Estimates from a network trained on simulations for possibly hypothetical materials (not simulated directly):

## BaP10 [Cmc21], O on P's site
ML-HSE06 results
remark: further charges may be stable
(+/0) level relative to the valence band maximum: 1.0 eV

## orthorhombic CdCu₂S₂SiTe₂ [Fmm2, #42], substitutional As impurity at the S site (AsS)
ML-DD-RSH-CAM results
remark: further charges may be stable
(+/0) level relative to the valence band maximum: 0.1 eV

## HgZnSe2 [P-4m2], Al on Zn's site
ML-r2SCAN with HSE06 band edges results
remark: further charges may be stable
(+/0) level relative to the valence band maximum: 0.9 eV

## rhombohedral BiSe₆TlZr₂ [R3̄, #148], Se vacancy (VSe)
ML-r2SCAN with HSE06 band edges results
remark: further charges may be stable
(+/0) level relative to the valence band maximum: 1.1 eV

## tetragonal Cd₃HgS₄ [I4̄2m, #121], Cd on the S site (CdS)
ML-HSE06 results
remark: further charges may be stable
(+/0) level relative to the valence band maximum: 1.6 eV

## hexagonal AsLiSr [P6̄m2, #187], As vacancy (VAs)
ML-DD-RSH-CAM results
remark: further charges may be stable
(+/0) level relative to the valence band maximum: 1.6 eV

## tetragonal Co₂Ge₃S₈ [P4̄, #81], S interstitial (Sᵢ)
ML-r2SCAN+rVV10 with HSE06 band edges results
remark: further charges may be stable
(+/0) level relative to the valence band maximum: 0.7 eV

## trigonal InLuNa₂O₄ [P3̄m1, #164], Na on the In site (NaIn)
ML-r2SCAN with HSE06 band edges results
remark: further charges may be stable
(+/0) level relative to the valence band maximum: 0.6 eV

## tetragonal GeS₂ [I4₁/acd, #142], substitutional Ga impurity at the S site (GaS)
ML-r2SCAN+rVV10 with HSE06 band edges results
remark: further charges may be stable
(+/0) level relative to the valence band maximum: 1.6 eV

## LaNbO4 [P2/c], Nb on La's site
ML-r2SCAN with HSE06 band edges results
remark: further charges may be stable
(+/0) level relative to the valence band maximum: 3.9 eV

## monoclinic GeO₆Te₂ [P2₁/c, #14], interstitial Cu (Cuᵢ)
ML-DD-RSH-CAM results
remark: further charges may be stable
(+/0) level relative to the valence band maximum: 4.9 eV

## monoclinic Ga₃LaN₄ [Pm, #6], substitutional Si impurity at the Ga site (SiGa)
ML-DD-RSH-CAM results
remark: further charges may be stable
(+/0) level relative to the valence band maximum: 2.8 eV

## tetragonal CsFrS [P4/nmm, #129], Fr on the Cs site (FrCs)
ML-HSE06 results
remark: further charges may be stable
(+/0) level relative to the valence band maximum: 0.2 eV

## GeS [Fm-3m], interstitial H
ML-r2SCAN with HSE06 band edges results
remark: further charges may be stable
(+/0) level relative to the valence band maximum: 0.4 eV

## rhombohedral CdTe₂Zn [R3m, #160], substitutional In impurity at the Cd site (InCd)
ML-HSE06 results
remark: further charges may be stable
(+/0) level relative to the valence band maximum: 1.7 eV

## CsSrAsS4 [P21/m], La on Sr's site
ML-HSE06 results
remark: further charges may be stable
(+/0) level relative to the valence band maximum: 2.3 eV